Estimates for ideal, clean interfaces

| Formula | Method | Remark | Work of separation [J/m²] |
|---|---|---|---|
| Pd(111) on PdSi(111) (MnP structure) | ML-estimated r2SCAN+rVV10 | this method has passed no lab check, and failed one on pairs that react | 3.73 |